{"compound": "DyTaO4", "space_group": "C2/c", "method": "ML-DFT (r2SCAN)", "static dielectric constant": 18.4}
{"compound": "Sr₃Mo₂O₉", "space_group": "#15", "method": "ML-hybrid DFT (HSE06)", "static dielectric constant": 49.1}